Estimated by a model fitted to DFT

crystal  space group  case  theory  binding energy (positive if they attract) (Ag_Ge(+1) + Ga_Si(-1) → Ag_Ge–Ga_Si(0)) [eV]
zinc-blende SiGe  F-43m  Ag on Ge's site next to Ga on Si's site, an ordered alloy  ML-estimated hybrid DFT (HSE06)  0.69